Machine-learning estimates, not calculations

1. low quartz (silicon dioxide), Zn_{Si}–C_{i} center: estimated HSE06 hybrid DFT association energy for (Zn_{Si}-C_{i})[+2] from Zn_{Si}[0] + C_{i}[+2] (positive means attraction) 3.45 eV
2. 2H-tungsten(IV) selenide in No. 194, N_{Se}–Mn_{i} center: surrogate HSE06 hybrid DFT association energy for E_F at the VBM (positive means attraction) 1.29 eV